Surrogate-model predictions for materials that may not exist:

[ML-r²SCAN with HSE06's shift] non-crystalline Si14Sb22Se64 (remark: a learned potential made the glass; this method failed a lab check): estimated optical band gap Eg from the Tauc plot = 1.76 eV
[ML-HSE] BaZnSnSe4 (space group I-4), Ba on Zn's site (remark: further charges may be stable): (0/1-) thermodynamic transition level above the valence band edge = 2.49 eV
[ML-GGA-PBEsol] Hf3Re (space group Fm-3m, cubic), (221) surface plane: specific surface energy = 2.01 J m⁻²
[an ML model of the study of adsorption in HSE06 (starting from r²SCAN+rVV10's structures)] Ru5Rh2 (space group R-3m, rhombohedral), (11-20) surface plane: Ead of H using HSE06 = -0.84 eV
[an ML model of the study of adsorption in HSE06 (starting from r²SCAN's structures)] ZrRh2Ir (space group P4/mmm, tetragonal), (001) surface plane: Ead of H using HSE06 = -0.97 eV
[ML-r²SCAN+rVV10] CeBTe (space group I4_1md, tetragonal): bulk modulus B0 = 65 GPa
[ML-r²SCAN] HgZn2Se3 (space group P-4, tetragonal): high-frequency relative permittivity = 7.87
[ML-GW (G₀W₀@r²SCAN)] Zn3MoO6 (space group R-3): estimated band-gap energy = 3.43 eV